{"formula": "film of Pm-3m TlBr (110) on P4_2/mnm SnO2 (100)", "xc": "ML-r2SCAN+rVV10", "remark": "this method failed a lab check", "work of interfacial separation [J/m²]": 0.5}
{"formula": "glassy SiO2-ZnO-Al2O3 (molar ratio 53.8:36.3:9.9)", "xc": "ML-r2SCAN+rVV10", "remark": "a learned potential made the glass", "mass per unit volume [g/cm^3]": 3.2}
{"formula": "Y3GePo2", "sg": "P-3m1", "xc": "ML-r²SCAN", "elastic shear modulus [GPa]": 36}
{"formula": "K2CuCO7P(101) slab", "sg": "Cc", "xc": "ML-r²SCAN", "valence band maximum below the vacuum level [eV]": 5.3}